According to ML-r2SCAN+rVV10, amorphous arsenic-antimony-selenium-sulfur (39 at.% As, 21 at.% Sb, 13 at.% Se and 27 at.% S) (remark: a learned potential made the glass) has a ΔE_f of -0.04 eV atom⁻¹.
According to ML-r2SCAN with HSE06 band edges, the point defect N_i in Ga3O3N (space group #166) (remark: further charges may be stable) has an ε(+/0) − E_v of 2.19 eV.
According to ML-HSE06, interstitial Cl in CsCdCl3 (space group Pnma) (remark: further charges may be stable) has an ε(+/0) − E_v of 1.89 eV.
According to ML-r²SCAN, GdTe3AsSe3O16 (space group P-1) (at 300 K) has an isotopically pure lattice thermal conductivity of 1.59 W/m·K.
At the ML-vdW-DF3-opt2 level, MgB4O7 (space group #178) shows an estimated energy gap of 6.69 eV.
At the ML-r2SCAN+U level, Mn2CrTaO6 (space group #11) shows an effective mass of electrons of 2.07 m₀.
At the ML-r²SCAN level, a ScRu contact on AlAs(001) shows a γ_int of -0.11 J m-2.
According to ML-r²SCAN, Pd2PtAl6 (space group #71) has a bare plasma frequency ω_pl of 7.51 eV.